Calculated results with some random noise added

BAs (F-43m), Zr migration by the interstitial mechanism, zinc-blende, charge 0 by approximate hybrid DFT (HSE06) → 3D migration energy barrier E_m 2.97 eV
zincblende indium phosphide, Vac_In-mediated Si_In diffusion, q=-2 by approximate hybrid DFT (HSE06) → 3D migration energy barrier E_m 2.39 eV
Al2O3 (R-3c), Au migration by the interstitial mechanism, corundum, charge -1 by approximate DFT (r2SCAN) (remark: In r2SCAN a form with the displaced host atom further from the guest, or the host further rearranged, lies up to 0.1 eV below the lowest compact form) → 3D migration energy barrier E_m 1.3 eV
4H-silicon carbide, diffusion of interstitial Cr, q=0 by approximate hybrid DFT (HSE06) (remark: At the highest saddle the closed shell isn't the lowest electronic state; If the spin changes on the way, to 2 unpaired electrons, the barrier in r2SCAN in the smaller cell could be as low as 3.01 eV; If the spin changes on the way, to 4 unpaired electrons, the barrier in r2SCAN could be as low as 2.60 eV; If the spin changes on the way, to 4 unpaired electrons, the barrier in HSE06 could be as low as 2.50 eV) → migration energy in the (0 0 1) plane 3.02 eV
rutile tin dioxide, diffusion of interstitial He, q=0 by approximate DFT (r2SCAN) → energy barrier for migration along [0 0 1] 0.08 eV
AlAs (F-43m), H migration by the interstitial mechanism, zinc-blende, charge -1 by approximate hybrid DFT (HSE06) → 3D migration energy barrier E_m 1.45 eV
Sc2O3 (Ia-3), Pt migration by the interstitial mechanism, bixbyite, charge 0 by approximate hybrid DFT (HSE06) → 3D migration energy barrier E_m 1.45 eV
hexagonal lanthanum oxide, diffusion of interstitial H, q=+1 by approximate DFT (r2SCAN) → migration energy in the (0 0 1) plane 0.22 eV
fcc nickel, Vac_Ni-mediated Au_Ni diffusion by approximate DFT (r2SCAN) → 3D migration energy barrier E_m 1.52 eV
monoclinic hafnium oxide, diffusion of interstitial H, q=+1 by approximate DFT (r2SCAN) → migration energy in the (1 0 0) plane 0.55 eV
In2O3 (Ia-3), Cu migration by the interstitial mechanism, bixbyite, charge +2, unpaired electrons: 1 by approximate DFT (r2SCAN) → 3D migration energy barrier E_m 0.03 eV
zincblende zinc selenide, diffusion of interstitial Zr, q=+2, unpaired electrons: 2 by approximate DFT (r2SCAN) (remark: The search reached its limit of time before it had tried every likely hop, so a lower path is likelier than usual; If the spin changes on the way, to 0 unpaired electrons, the barrier in r2SCAN could be as low as 0.74 eV; If the spin changes on the way, to 0 unpaired electrons, the barrier in HSE06 could be as low as 0.90 eV) → 3D migration energy barrier E_m 1.51 eV